These calculated values have been blurred a little, so none is exact

Within approximate HSE06, the W_Hf-V_O pair in monoclinic HfO2 is found to have an energy of the +1/0 transition above the valence band top of 3.83 eV.